Rough figures, taken from calculations and perturbed at random

When Ge on Si's site next to a vacancy of Si in 4H-SiC (space group P63mc) is calculated with approximate HSE (remark: Ge_Si–v_Si(0) can rearrange into a lower defect; Ge_Si–v_Si can rearrange into a lower defect; v_Si can rearrange into a lower defect), the binding energy for (Ge(Si)–v(Si))^{0} from Ge(Si)^{0} + v(Si)^{0} (positive means attraction) is -0.05 eV.